| Formula | Symmetry | Functional | Remark | Highest zone-center phonon [cm⁻¹] |
|---|---|---|---|---|
| C2H8ONBa | P-1 | ML-r2SCAN+rVV10 | without LO-TO splitting | 3576 |
| Ba<sub>2</sub>VOF<sub>6</sub> | I-4m2, #119 | ML-r2SCAN+U | without LO-TO splitting | 922 |